Estimates for ideal, clean interfaces

Calculations on Tm(10$\bar{1}$1) (P6$_3$/mmc) deposited on TaB$_2$(10$\bar{1}$1) (P6/mmm) with estimated r2SCAN+rVV10 yield a work of separation of 3.48 J m-2.

Calculations on CoGa(110) (Pm$\bar{3}$m) deposited on NbFeSb(110) (F$\bar{4}$3m) with estimated r2SCAN+rVV10 (remark: this method failed a lab check: work of separation) yield a work of separation of 3.77 J m-2.

Calculations on SnF$_3$(110) (Fm$\bar{3}$m) deposited on RbNdSe$_2$(10$\bar{1}$4) (R$\bar{3}$m) with estimated r2SCAN+rVV10 yield a work of separation of 0.57 J m-2.

With estimated r2SCAN+rVV10, we obtain for PtSn$_2$(111) (Fm$\bar{3}$m) deposited on TlInSe$_2$(100) (I4/mcm) (remark: this method failed a lab check: work of separation) a work of separation of 0.39 J m-2.

With estimated r2SCAN+rVV10, we obtain for Ho$_2$O$_3$(110) (Ia$\bar{3}$) deposited on CaPtO$_3$(110) (Cmcm) a work of separation of 2.47 J m-2.

With estimated r2SCAN+rVV10, we obtain for TiN(100) (Fm$\bar{3}$m) deposited on Fe$_4$N(100) (Pm$\bar{3}$m) a work of separation of 3.19 J m-2.

Calculations on Pnma CoB(001) on P63/mmc Hf(10-10) with estimated r2SCAN+rVV10 yield a work of separation of 6.49 J m-2.

With estimated r2SCAN+rVV10, we obtain for ZrTe$_3$(001) (P2$_1$/m) deposited on Au(111) (Fm$\bar{3}$m) a work of separation of 0.84 J m-2.

Calculations on Ni$_3$P(110) (I$\bar{4}$) deposited on HfPdSn(100) (F$\bar{4}$3m) with estimated r2SCAN+rVV10 (remark: this method failed a lab check: work of separation) yield a work of separation of 2.5 J m-2.

With estimated r2SCAN+rVV10, we obtain for I4/mmm Cs2HgO2(101) on Pm-3m KZnF3(100) a work of separation of 0.66 J m-2.

With estimated r2SCAN+rVV10, we obtain for RbHoS$_2$(0001) (R$\bar{3}$m) deposited on Bi$_2$O$_2$S(021) (Pnnm) a work of separation of 0.48 J m-2.

With estimated r2SCAN+rVV10, we obtain for Nb$_3$Al$_2$C(100) (P4$_1$32) deposited on In(101) (I4/mmm) a work of separation of 2.36 J m-2.

With estimated r2SCAN+rVV10, we obtain for Al$_4$C$_3$(0001) (R$\bar{3}$m) deposited on SrTe(100) (Fm$\bar{3}$m) a work of separation of 0.45 J m-2.

With estimated r2SCAN+rVV10, we obtain for Mo$_2$N(001) (I4$_1$/amd) deposited on BaNb$_4$O$_6$(001) (P4/mmm) a work of separation of 3.02 J m-2.

Calculations on I41/a ZrGeO4(001) on R-3m SrZrN2(10-14) with estimated r2SCAN+rVV10 yield a work of separation of 1.88 J m-2.

With estimated r2SCAN+rVV10, we obtain for LaCuO$_3$(11$\bar{2}$0) (R$\bar{3}$c) deposited on NbGa$_3$(112) (I4/mmm) a work of separation of 2.73 J m-2.

Calculations on RbTbSe$_2$(10$\bar{1}$4) (R$\bar{3}$m) deposited on BeO(11$\bar{2}$0) (P6$_3$mc) with estimated r2SCAN+rVV10 yield a work of separation of 0.42 J m-2.

Calculations on LaMg$_3$(110) (Fm$\bar{3}$m) deposited on SmRh(100) (Pm$\bar{3}$m) with estimated r2SCAN+rVV10 yield a work of separation of 3.04 J m-2.

Calculations on CoAl(110) (Pm$\bar{3}$m) deposited on ScSe(100) (Fm$\bar{3}$m) with estimated r2SCAN+rVV10 yield a work of separation of 1.89 J m-2.

Calculations on R-3m RbDyO2(10-14) on I-42d CuGaSe2(101) with estimated r2SCAN+rVV10 yield a work of separation of 0.63 J m-2.

Calculations on YAg(110) (Pm$\bar{3}$m) deposited on GaSb(110) (F$\bar{4}$3m) with estimated r2SCAN+rVV10 (remark: this method failed a lab check: work of separation) yield a work of separation of 1.91 J m-2.

With estimated r2SCAN+rVV10, we obtain for F-43m NiMnSb(100) on I-42d CdSnP2(100) (remark: this method failed a lab check: work of separation) a work of separation of 2.25 J m-2.

Calculations on ScNi$_2$(111) (Fd$\bar{3}$m) deposited on CoGa(111) (Pm$\bar{3}$m) with estimated r2SCAN+rVV10 yield a work of separation of 3.96 J m-2.

With estimated r2SCAN+rVV10, we obtain for SrZrO$_3$(100) (Pm$\bar{3}$m) deposited on BiOF(001) (P4/nmm) a work of separation of 0.89 J m-2.